Estimates, from a fitted model

For each compound: ML-estimated direct energy gap [electron-volts]; ML-estimated band gap [electron-volts]; ML-estimated total thermal conductivity [W/(m K)]
Co4SiC4 0.67 0.56 10
La4MnS6O0.97Se0.03 2.4 2.36 1.4
ZnAl0.92Ga1.08O4 5.7 5.40 8
Fe4O3 1.6 1.48 4.4
Hf0.5Ta0.12N0.88O1.5 3.7 3.24 2.7
Br5CsHg5Te3 2.5 2.42 0.27
CuHoBaSe3 2.1 1.98 1.2
Ti0.7Ag0.3In5S8 1.9 1.51 1.1
RuSi3P3 1.8 1.76 11
CsKSi2O5 6.4 6.72 1.4